Machine-learning estimates, not calculations

polar orthorhombic HfO2, tungsten in place of one hafnium atom beside titanium at a hafnium site | surrogate HSE06 | binding energy (positive if they attract) (Ti_Hf(0) + W_Hf(0) → Ti_Hf–W_Hf(0)) 0.13 eV